Surrogate-model predictions

ML-predicted r²SCAN+rVV10 predicts that R-3m Y2C(10-14) on Pnma Ru2Si(010) has a W_sep of 3.1 J/m^2.

ML-predicted r²SCAN+rVV10 gives P6/mmm ZrB2(10-11) on F-43m YNiBi(110) (remark: this method failed a lab check: work of separation) a W_sep of 2.3 J/m^2.

ML-predicted r²SCAN+rVV10 gives tetragonal K2PdCl4(100) with a rhombohedral NaHoS2(0001) overlayer a W_sep of 0.7 J/m^2.

ML-predicted r²SCAN+rVV10 gives R-3m PdCoO2(0001) on R-3m Bi2Te2Se(0001) (remark: this method failed a lab check: work of separation) a W_sep of 2.1 J/m^2.

ML-predicted r²SCAN+rVV10 gives cubic YN(100) with a rhombohedral BaSiF6(10-10) overlayer a W_sep of 0.5 J/m^2.

ML-predicted r²SCAN+rVV10 gives body-centered cubic Ra(100) with a cubic ZrN(100) overlayer a W_sep of 0.6 J/m^2.

ML-predicted r²SCAN+rVV10 predicts that hexagonal Hf2S(10-10) with an α-Ta(110) overlayer has a W_sep of 3.2 J/m^2.

ML-predicted r²SCAN+rVV10 gives P63/mmc MoS2(0001) on Cmc21 Bi2GeO5(110) a W_sep of 0.3 J/m^2.

ML-predicted r²SCAN+rVV10 gives hexagonal YB2(10-10) with a tetragonal Co2B(101) overlayer a W_sep of 5.7 J/m^2.

ML-predicted r²SCAN+rVV10 gives cubic TiC(100) with an orthorhombic Ni2Si(001) overlayer a W_sep of 3.1 J/m^2.

ML-predicted r²SCAN+rVV10 predicts that cubic BeS(110) with an orthorhombic CrB(010) overlayer (remark: this method failed a lab check: work of separation) has a W_sep of 1.8 J/m^2.

ML-predicted r²SCAN+rVV10 predicts that cubic PtAl(100) with a B2 PrCd(100) overlayer has a W_sep of 2.7 J/m^2.